According to ML-r2SCANh, SiAu3CS2F12 (space group R3m) (remark: without LO-TO splitting) has a highest zone-center phonon frequency of 1347 cm⁻¹.